Approximate values from a learned model for materials that may not exist.

Task: estimate the ML-HSE06 + spin-orbit coupling result for In0.0625Al0.9375As0.9375Sb0.0625/InP grown on InAs(001) (remark: this method failed a lab check).
Answer: hole barrier from the first layer into the second 0.17 eV

Task: estimate the ML-r2SCAN+rVV10 result for Pb (001) on a Li2CO3 (001) substrate (remark: this method failed a lab check).
Answer: work of separation 0.26 J/m²

Task: estimate the ML-r2SCAN+rVV10 with HSE06 band edges result for hexagonal Li3As (0001) on an orthorhombic Ag2SO4 (001) substrate.
Answer: valence offset (film less substrate) 2.10 eV

Task: estimate the ML-r2SCAN meta-GGA result for RaBa2TeO6 (space group P2_1/c).
Answer: shear modulus 31.7 GPa

Q: What does ML-r2SCAN+rVV10 give for CaNaK2Cl5 (space group Cmc2_1)?
A: The hole mass is 5.8 m_e.

Task: estimate the ML-r2SCAN+rVV10 result for a (131) slab of Th2CI3 (space group C2/m).
Answer: work function 3.51 eV

Task: estimate the ML-r2SCAN meta-GGA result for AuAgLaNaSe3 (space group P2_1/m).
Answer: hole mass 0.70 m_e

Task: estimate the ML-r2SCAN meta-GGA result for GaRhMgSc (space group F-43m).
Answer: plasma frequency 5.78 eV

Task: estimate the ML-r2SCAN with HSE06 band edges result for VB on Si(110), with segregated As (remark: this method failed a lab check).
Answer: electron barrier 0.39 eV

Task: estimate the ML-r2SCAN+rVV10 with HSE06 band edges result for R-3c GaBO3(10-11) on P63/mmc WSe2(0001).
Answer: valence offset (film less substrate) -3.88 eV

Task: estimate the ML model of a learned potential result for amorphous Si80Y11Sc9 oxynitride with 30% N.
Answer: density 2.96 g/cm³

Task: estimate the ML-r2SCAN+rVV10 result for Rb3AsSe3 (space group P2_13).
Answer: predicted band gap 2.43 eV

Q: What does ML-r2SCAN+rVV10 give for amorphous Nb0.57Al0.32Te0.07Si0.04O2.12 (remark: a learned potential made the glass)?
A: The Young's modulus is 80 GPa.

Q: What does ML-r2SCAN with HSE06 band edges give for vanadium replacing titanium in Ti3Mg2O8 (space group P6_3mc) (growth conditions giving the lowest defect formation energy) (remark: further charges may be stable)?
A: The formation energy with Fermi level in mid gap is -0.40 eV.

Task: estimate the ML-r2SCAN+rVV10 result for a (110) slab of BeCd2O3 (space group Cmc2_1).
Answer: surface energy 1.20 J/m²

Q: What does ML-RPBE give for a (11-23) slab of TaSc3C2N2 (space group R-3m)?
A: The adsorption energy of H by RPBE is -0.70 eV.